Rough figures, taken from calculations and perturbed at random

C on O's site next to interstitial Na in alpha-quartz SiO2 [P3221] was studied in approximate HSE, where its binding energy (positive if they attract) (between neutral defects) equals 3.92 eV.
Within approximate HSE, a Hf monovacancy complexed with a H interstitial defect in m-HfO2 (remark: v_Hf(-4) may not be converged) is found to have a binding energy (positive if they attract) (v_Hf(-4) + H_i(+1) → v_Hf–H_i(-3)) of 2.33 eV.
Cl on O's site next to Zn on Cu's site in Cu2O [Pn-3m] was studied in approximate HSE (remark: the host may rearrange around Cl_O(-1)), where its binding energy (positive if they attract) (Cl_O(-1) + Zn_Cu(+1) → Cl_O–Zn_Cu(0)) equals 0.8 eV.
A Ge dopant on an In site complexed with a Zr dopant on an In site in bixbyite In2O3 [No. 206] was studied in approximate HSE, where its binding energy (positive if they attract) (Fermi level at the host's own trapped hole's level) equals -0.28 eV.